Machine-learning estimates, not calculations

formula & functional & remark & work of separation per unit area [J m-2] \\
\hline
orthorhombic CaTi$_2$O$_4$(021) deposited on cubic CoGa(110) & estimated r2SCAN+rVV10 & - & 2.76 \\
Pm-3m SrHg(110) on I-42d AgGaS2(101) & estimated r2SCAN+rVV10 & this method failed a lab check: work of separation & 1.57 \\